Machine-learning estimates, not calculations

[ML-r²SCAN+rVV10] orthorhombic BaMgF4(010)/hexagonal SrCuAs(10-10) stack: work per unit area to separate the interface into two free surfaces = 0.43 J/m2
[ML-r²SCAN+rVV10] hcp Er(0001)/orthorhombic RuSb2(010) stack (remark: this method failed a lab check: work of separation): work per unit area to separate the interface into two free surfaces = 2.83 J/m2
[ML-r²SCAN+rVV10] cubic CoSi2(111)/inverse perovskite Ti3InN(111) stack: work per unit area to separate the interface into two free surfaces = 3.58 J/m2
[ML-r²SCAN+rVV10] Fm-3m RbH(110) on Cmcm CaPtO3(110): work per unit area to separate the interface into two free surfaces = 1.44 J/m2